La$_2$AuCd in P4/mmm, #123 by ML-DFT-r2SCAN -> interband ε2 (1 eV) 30
Na$_2$PbUTe$_4$ in P2/m, #10 by ML-r2SCAN+rVV10 shifted to the HSE06 gap -> birefringence at long wavelengths 0.3
SrFeZnGa in F$\bar{4}$3m, #216 by ML-DFT-r2SCAN -> interband ε2 (0.75 eV) 41
AlInAs$_2$(100) [P$\bar{4}$m2] [zincblende (110)] covered by Bi$_2$Ir$_2$O$_7$(100) [Fd$\bar{3}$m] by ML-r2SCAN+rVV10 -> shortest distance across 1.7 Å
C$_{14}$H$_8$Br$_2$ in P$\bar{1}$, #2 by ML-r2SCAN+SOC -> conduction spin splitting coefficient α 0.000 eV Å
CsTlGa$_2$Te$_4$ in Fmmm, #69 by ML-DFT-HSE06 -> estimated band gap with spin-orbit coupling 1.5 eV
Nb$_6$W$_5$Zn in Immm, #71 by ML-DFT-r2SCAN -> lowest plasma frequency 4.2 eV
Mg2InTaO6 in R3, at 300 K by ML-r2SCAN+U -> lattice thermal conductivity in 100 nm grains 5 W/(m K)